Sr10V4Ir2O17 (Pmm2) was studied in ML-r2SCAN, where its incompressibility equals 129 GPa. Within ML-r2SCAN, MnZr2 (P63/mmc) is found to have an incompressibility of 85 GPa. Ca2Co2GaIr (Pc, no. 7) was studied in ML-r2SCAN, where its incompressibility equals 82 GPa. Within ML-r2SCAN, La6Li2O19Ti3Zn3 (Cm, no. 8) is found to have an incompressibility of 144 GPa.